Rough figures, taken from calculations and perturbed at random

compound & symmetry & case & theory & remark & result \\
\hline
HfO$_2$ & Pca2$_1$ & Al$_\text{Hf}$-Ta$_\text{Hf}$ & approximate HSE06 & - & binding energy (positive if they attract) (Al_Hf(-1) + Ta_Hf(+1) → Al_Hf–Ta_Hf(0)) 0.37 eV \\
wurtzite GaN & - & Al$_\text{Ga}$-C$_\text{N}$ & approximate HSE06 & - & transition level above valence band (0/-1) 0.81 eV \\
A-type La$_2$O$_3$ & - & F$_\text{O}$-Si$_\text{La}$ & approximate HSE06 & - & binding energy (positive if they attract) (F_O(+1) + Si_La(-1) → F_O–Si_La(0)) 0.55 eV \\
CuAu-I ordered In$_{0.5}$Ga$_{0.5}$As & - & v$_\text{As}$-v$_\text{In}$, an ordered alloy & approximate HSE06 & - & transition level above valence band (+1/0) -0.6 eV \\
3C-SiC & - & N$_\text{C}$-O$_\text{C}$ & approximate HSE06 & - & binding energy (positive if they attract) (N_C(+1) + O_C(+2) → N_C–O_C(+3)) -0.82 eV \\
m-ZrO$_2$ & - & Ge$_\text{Zr}$-F$_\text{i}$ & approximate HSE06 & Ge_Zr–F_i can rearrange into a lower defect & transition level above valence band (-1/-3) 4.33 eV \\
β-Ga2O3 & C2/m & N on O's site next to interstitial H & approximate HSE06 & N_O–H_i(+5) may not be converged & binding energy (positive if they attract) (N_O(+4) + H_i(+1) → N_O–H_i(+5)) -0.76 eV \\
wurtzite ZnO & P63mc & F on O's site next to Sn on Zn's site & approximate HSE06 & - & binding energy (positive if they attract) (F_O(+1) + Sn_Zn(+2) → F_O–Sn_Zn(+3)) -1.2 eV \\
sapphire (Al$_2$O$_3$) & - & Y$_\text{Al}$-v$_\text{O}$ & approximate HSE06 & - & transition level above valence band (+1/0) 4.62 eV \\
tetragonal rutile SnO$_2$ & - & Ga$_\text{Sn}$-N$_\text{O}$ & approximate HSE06 & - & binding energy (positive if they attract) (Ga_Sn(-1) + N_O(0) → Ga_Sn–N_O(-1)) 0.14 eV \\
α-SnO & P4/nmm & K on Sn's site next to a vacancy of Sn & approximate HSE06 & the host may rearrange around K_Sn–v_Sn(-1); at or just beyond a band edge in HSE06 & transition level above valence band (-1/-3) -0.06 eV \\
InGaZnO4 & P2/m & Hf on In's site next to a vacancy of O, an ordered alloy & approximate HSE06 & - & binding energy (positive if they attract) (between neutral defects) -0.09 eV \\
HfZrO4 & Pc & Mg on Hf's site next to W on Hf's site, an ordered alloy & approximate HSE06 & some electrons of Mg_Hf–W_Hf(-5) may be the host's own; Mg_Hf–W_Hf(-5) may not be converged & transition level below conduction band (-3/-5) -0.08 eV \\
rutile GeO$_2$ & - & Ta interstitial migration, 5+ charge state & approximate HSE06 & r2SCAN's barrier changed by -0.85 eV from the smaller supercell to the larger, so it may not be converged in the cell's size; In r2SCAN a form with the displaced host atom further from the guest, or the host further rearranged, lies up to 0.8 eV below the lowest compact form & migration barrier (in all three dimensions) 2.58 eV \\
zinc-blende GaAs & F-43m & Ga on As's site next to Mg on Ga's site & approximate HSE06 & - & binding energy (positive if they attract) (Ga_As(+1) + Mg_Ga(-1) → Ga_As–Mg_Ga(0)) 0.6 eV \\
beta-Si3N4 & P63/m & C on Si's site next to Mg on Si's site & approximate HSE06 & the host may rearrange around C_Si–Mg_Si(+1) & transition level above valence band (+1/0) 0.4 eV \\
TiO2 & P42/mnm & Sn migration by the vacancy mechanism, rutile, on Ti's site, paired with a vacancy of Ti, charge -4 & approximate r²SCAN & - & migration barrier (along [0 0 1]) 2.56 eV \\
bixbyite In$_2$O$_3$ & - & Zn$_\text{In}$-Zr$_\text{In}$ & approximate HSE06 & - & binding energy (positive if they attract) (between neutral defects) 2.17 eV \\
HfSiO4 & I41/amd & Al on Si's site next to Ti on Hf's site & approximate HSE06 & - & transition level above valence band (+1/0) 0.65 eV \\
WSe2 & P63/mmc & vanadium migration by the interstitial mechanism, bulk 2H, charge +2, unpaired electrons: 3 & approximate r²SCAN & r2SCAN's barrier changed by -0.15 eV from the smaller supercell to the larger, so it may not be converged in the cell's size; In r2SCAN, at the lowest form or the saddle, the supercell's whole layers have slid past each other by 0.3 Å, which one atom in a real crystal can't cause, so the real barrier may differ & migration barrier (within the (0 0 1) plane) 0.96 eV \\
alpha-quartz SiO$_2$ & - & Mg$_\text{Si}$-Mg$_\text{Si}$ & approximate HSE06 & Mg_Si–Mg_Si(-3) may not be converged; Mg_Si–Mg_Si(-4) may not be converged; Mg_Si–Mg_Si can rearrange into a lower defect & transition level above valence band (-3/-4) 4.96 eV \\
diamond cubic Si & Fd$\bar{3}$m & B$_\text{Si}$-Na$_\text{i}$ & approximate HSE06 & - & binding energy (positive if they attract) (B_Si(-1) + Na_i(+1) → B_Si–Na_i(0)) 0.46 eV \\
w-AlN & - & Mg$_\text{Al}$-v$_\text{N}$ & approximate HSE06 & - & binding energy (positive if they attract) (Mg_Al(-1) + v_N(-1) → Mg_Al–v_N(-2)) 0.12 eV \\
zinc-blende GaSb & - & vacancy-assisted diffusion of substitutional Be on Ga sites, 4- charge state & approximate r²SCAN & The guest and the vacancy have formal charges of one sign, so they may repel, and be kept together only by the definition & migration barrier (in all three dimensions) 1.69 eV \\